Neural-network predictions for materials that may not exist:

Within ML-r2SCAN+rVV10, BaF2(111) with a MgGeO3(11-1) overlayer (remark: this method failed a lab check) is found to have a W_sep of 0.9 J/m^2.